Estimated by a model fitted to DFT

P21/m Ta2Se3(10-1) on Fm-3m Fe3Si(110) by ML-r2SCAN+rVV10 -> work of separation 1.4 J/m²